Machine-learning estimates, not calculations

At the ML-estimated r²SCAN+rVV10 level, Pbcn W2C(010) on I4/mmm MoSi2(001) shows a work of separation of 4.33 J/m². According to ML-estimated r²SCAN+rVV10, the TiSi2(001) [Cmcm]/Ta2Ni(110) [I4/mcm] interface has a work of separation of 4.33 J/m². At the ML-estimated r²SCAN+rVV10 level, the Pt(111) [Fm-3m]/ZrSiS(001) [P4/nmm] interface shows a work of separation of 2 J/m². At the ML-estimated r²SCAN+rVV10 level, the HfSiO4(100) [I41/amd]/MoSe2(0001) [P63/mmc] interface shows a work of separation of 0.39 J/m². According to ML-estimated r²SCAN+rVV10, the Bi12SiO20(100) [I23]/Rb2SnCl6(100) [Fm-3m] interface has a work of separation of 0.33 J/m². According to ML-estimated r²SCAN+rVV10, the Nb2B3(010) [Cmcm]/Fe2B(001) [I4/mcm] interface has a work of separation of 4.39 J/m². According to ML-estimated r²SCAN+rVV10, Pm-3m YPd3(111) on Pm-3m ThRh3(100) has a work of separation of 3.43 J/m². At the ML-estimated r²SCAN+rVV10 level, the Sc5Ge3(10-10) [P63/mcm]/NaHoS2(10-14) [R-3m] interface (remark: this method failed a lab check: work of separation) shows a work of separation of 1.5 J/m². According to ML-estimated r²SCAN+rVV10, the Ta3B2(110) [P4/mbm]/SnSe2(0001) [P-3m1] interface (remark: this method failed a lab check: work of separation) has a work of separation of 3.39 J/m². According to ML-estimated r²SCAN+rVV10, the LaOS(201) [Cmce]/PbS(100) [Fm-3m] interface has a work of separation of 0.68 J/m². According to ML-estimated r²SCAN+rVV10, the Sr3SnO(100) [Pm-3m]/HfMo2(110) [Fd-3m] interface has a work of separation of 2.16 J/m². According to ML-estimated r²SCAN+rVV10, the Pd(111) [Fm-3m]/CdSe(10-10) [P63mc] interface (remark: this method failed a lab check: work of separation) has a work of separation of 1.61 J/m². According to ML-estimated r²SCAN+rVV10, the HfRu(100) [Pm-3m]/4H SiC(10-10) interface (remark: this method failed a lab check: work of separation) has a work of separation of 4.63 J/m². According to ML-estimated r²SCAN+rVV10, the Fe(111) [Im-3m]/YCuS2(001) [Pnma] interface (remark: this method failed a lab check: work of separation) has a work of separation of 1.56 J/m². According to ML-estimated r²SCAN+rVV10, the TiAl3(112) [I4/mmm]/NiSi(001) [Pnma] interface has a work of separation of 3.02 J/m². At the ML-estimated r²SCAN+rVV10 level, the RhSi(100) [P213]/Ag(111) [Fm-3m] interface shows a work of separation of 2.09 J/m². According to ML-estimated r²SCAN+rVV10, the AgGaSe2(101) [I-42d]/AlInP2(100) [P-4m2] [zincblende (110)] interface has a work of separation of 0.76 J/m². According to ML-estimated r²SCAN+rVV10, P4/mbm Nb3B2(100) on Fm-3m Cu(100) has a work of separation of 3.27 J/m². According to ML-estimated r²SCAN+rVV10, the LaH2(110) [Fm-3m]/YSi2(101) [I41/amd] interface has a work of separation of 1.49 J/m². At the ML-estimated r²SCAN+rVV10 level, the YB12(111) [Fm-3m]/Li(110) [Im-3m] interface shows a work of separation of 3.09 J/m². According to ML-estimated r²SCAN+rVV10, the VH2(110) [Fm-3m]/AlF3(01-12) [R-3c] interface (remark: this method failed a lab check: work of separation) has a work of separation of 0.87 J/m². At the ML-estimated r²SCAN+rVV10 level, the Ni(110) [Fm-3m]/CdSe(11-20) [P63mc] interface (remark: this method failed a lab check: work of separation) shows a work of separation of 1.95 J/m². According to ML-estimated r²SCAN+rVV10, R-3 La4Ti3O12(0001) on P63/mmc MoSe2(0001) has a work of separation of 0.46 J/m². At the ML-estimated r²SCAN+rVV10 level, the Nb(110) [Im-3m]/LaPd3(100) [Pm-3m] interface shows a work of separation of 4.3 J/m². According to ML-estimated r²SCAN+rVV10, the BaAg5(0001) [P6/mmm]/Rb2Te(111) [Fm-3m] interface (remark: this method failed a lab check: work of separation) has a work of separation of 0.54 J/m². At the ML-estimated r²SCAN+rVV10 level, NiAl(110) on WO3(010) (monoclinic tungsten trioxide structure) (remark: this method failed a lab check: a work of adhesion's change between two substrates) shows a work of separation of 1.26 J/m². At the ML-estimated r²SCAN+rVV10 level, Al(111) bonded to TiSi2(001) (C49 type) (remark: this method has passed no lab check, and failed one on pairs that react) shows a work of separation of 2.08 J/m². According to ML-estimated r²SCAN+rVV10, I-43d Sc4C3(110) on P2/c InTaO4(110) has a work of separation of 3.92 J/m². At the ML-estimated r²SCAN+rVV10 level, P63/mmc Zr(0001) on Fm-3m Rh2P(110) shows a work of separation of 4.33 J/m². At the ML-estimated r²SCAN+rVV10 level, the TbHg(110) [Pm-3m]/LaCuO3(10-14) [R-3c] interface shows a work of separation of 4.6 J/m². At the ML-estimated r²SCAN+rVV10 level, the YZn(110) [Pm-3m]/YGe3(010) [Cmcm] interface shows a work of separation of 2.72 J/m². At the ML-estimated r²SCAN+rVV10 level, Fd-3m HfW2(111) on Fm-3m HfO2(111) (remark: this method failed a lab check: work of separation) shows a work of separation of 2.09 J/m².